Machine-learning estimates for real and hypothetical materials (not calculations):

We ran ML-r²SCAN+rVV10 shifted to the HSE06 gap on C₁₃H₁₀Cl₂B₂PtS in P-1 and found that its photon energy at which the direct absorption coefficient reaches 10 μm⁻¹ is 3.5 eV.

When CrBiGeO₆ in P4₂nm is calculated with ML-r²SCAN+U shifted to the HSE06 gap, the photon energy at which the direct absorption coefficient reaches 10 μm⁻¹ is 3.4 eV.

When C₁₅Ag₁₈N₂O₂S in P-1 is calculated with ML-r²SCAN+rVV10 shifted to the HSE06 gap, the photon energy at which the direct absorption coefficient reaches 10 μm⁻¹ is 2.3 eV.

When MnP2O7 in P21 is calculated with ML-r²SCAN+U shifted to the HSE06 gap, the photon energy at which the direct absorption coefficient reaches 10 μm⁻¹ is 3.6 eV.

We ran ML-r²SCAN+rVV10 shifted to the HSE06 gap on Ba₉H₂₂C₉N₄O₅ in F-43m and found that its photon energy at which the direct absorption coefficient reaches 10 μm⁻¹ is 5.1 eV.

When BiCoO(AsO4) in P-1 is calculated with ML-r²SCAN+rVV10 shifted to the HSE06 gap, the photon energy at which the direct absorption coefficient reaches 10 μm⁻¹ is 4.8 eV.

We ran ML-r²SCAN+U shifted to the HSE06 gap on NiCaGe₃O₈ in R-3m and found that its photon energy at which the direct absorption coefficient reaches 10 μm⁻¹ is 6.1 eV.

When zinc triflate in P-1 is calculated with ML-r²SCAN+rVV10 shifted to the HSE06 gap, the photon energy at which the direct absorption coefficient reaches 10 μm⁻¹ is 8.8 eV.

We ran ML-r²SCAN+rVV10 shifted to the HSE06 gap on Cd₇ZnVAl₂Te₁₂ in P-43m and found that its photon energy at which the direct absorption coefficient reaches 10 μm⁻¹ is 3.2 eV.

We ran ML-r²SCAN+rVV10 shifted to the HSE06 gap on C₄H₄N₆Bi₂ in C2/c and found that its photon energy at which the direct absorption coefficient reaches 10 μm⁻¹ is 3.7 eV.

When ordered AlBr₀.₅Cl₀.₅ in F-43m is calculated with ML-r²SCAN shifted to the HSE06 gap, the photon energy at which the direct absorption coefficient reaches 10 μm⁻¹ is 2.3 eV.

We ran ML-r²SCAN shifted to the HSE06 gap on Ac₄SbPH₃I₃ in I-42d and found that its photon energy at which the direct absorption coefficient reaches 10 μm⁻¹ is 2.6 eV.

When Zn₃TiSc₆S₁₇ in Cm is calculated with ML-r²SCAN+rVV10 shifted to the HSE06 gap, the photon energy at which the direct absorption coefficient reaches 10 μm⁻¹ is 2.3 eV.

When Sr3Lu4O9 in P2/m is calculated with ML-r²SCAN shifted to the HSE06 gap, the photon energy at which the direct absorption coefficient reaches 10 μm⁻¹ is 6.0 eV.

We ran ML-r²SCAN shifted to the HSE06 gap+SOC on BiNd₃O₆ in R-3 and found that its photon energy at which the direct absorption coefficient reaches 10 μm⁻¹ is 3.9 eV.

When Sr₄SiAs₄ in P4₂/nmc is calculated with ML-r²SCAN+rVV10 shifted to the HSE06 gap, the photon energy at which the direct absorption coefficient reaches 10 μm⁻¹ is 2.2 eV.

When C₃₆H₃₄Sb₂ in P-1 is calculated with ML-r²SCAN+rVV10 shifted to the HSE06 gap, the photon energy at which the direct absorption coefficient reaches 10 μm⁻¹ is 3.9 eV.

When In₆N₃S₄Cl in Pnma is calculated with ML-r²SCAN shifted to the HSE06 gap, the photon energy at which the direct absorption coefficient reaches 10 μm⁻¹ is 3.4 eV.

When NpCaTl₂O₆ in Fm-3m is calculated with ML-r²SCAN shifted to the HSE06 gap, the photon energy at which the direct absorption coefficient reaches 10 μm⁻¹ is 3.6 eV.

When In₁₀Pb₆S₂₁ in C2/m is calculated with ML-r²SCAN shifted to the HSE06 gap, the photon energy at which the direct absorption coefficient reaches 10 μm⁻¹ is 2.8 eV.

When Co₃Ca₂Ra₄F₁₈ in I4/mmm is calculated with ML-r²SCAN+U shifted to the HSE06 gap, the photon energy at which the direct absorption coefficient reaches 10 μm⁻¹ is 7.6 eV.

We ran ML-r²SCAN+rVV10 shifted to the HSE06 gap on C₆H₁₆O₆HfN₂S₂ in P2₁/c and found that its photon energy at which the direct absorption coefficient reaches 10 μm⁻¹ is 6.2 eV.

When Ba3Sr2CaCu6O12 in I4/mmm is calculated with ML-r²SCAN shifted to the HSE06 gap, the photon energy at which the direct absorption coefficient reaches 10 μm⁻¹ is 2.9 eV.

When NaCoZnF6 in P-31c is calculated with ML-r²SCAN+U shifted to the HSE06 gap, the photon energy at which the direct absorption coefficient reaches 10 μm⁻¹ is 5.5 eV.

When MnCaKCl₅ in R-3m is calculated with ML-r²SCAN+U+rVV10 shifted to the HSE06 gap, the photon energy at which the direct absorption coefficient reaches 10 μm⁻¹ is 6.7 eV.

We ran ML-r²SCAN+rVV10 shifted to the HSE06 gap on CdAu₂SiTe₂Se₂ in Fmm2 and found that its photon energy at which the direct absorption coefficient reaches 10 μm⁻¹ is 2.2 eV.

We ran ML-r²SCAN+U shifted to the HSE06 gap on ZnFeInO4 in P2/m and found that its photon energy at which the direct absorption coefficient reaches 10 μm⁻¹ is 4.0 eV.

We ran ML-r²SCAN+U+rVV10 shifted to the HSE06 gap on Mn₅Sr₆O₁₅ in R32 and found that its photon energy at which the direct absorption coefficient reaches 10 μm⁻¹ is 3.4 eV.

We ran ML-r²SCAN shifted to the HSE06 gap on GaFeBaO₄ in P312 and found that its photon energy at which the direct absorption coefficient reaches 10 μm⁻¹ is 4.8 eV.

When CrV(PS4)2F2 in P-1 is calculated with ML-r²SCAN+U shifted to the HSE06 gap, the photon energy at which the direct absorption coefficient reaches 10 μm⁻¹ is 2.2 eV.

When Cu₂WO₁₀P₂ in C2/m is calculated with ML-r²SCAN shifted to the HSE06 gap, the photon energy at which the direct absorption coefficient reaches 10 μm⁻¹ is 4.6 eV.

When CuRbCsAs in P2₁/m is calculated with ML-r²SCAN+rVV10 shifted to the HSE06 gap, the photon energy at which the direct absorption coefficient reaches 10 μm⁻¹ is 2.4 eV.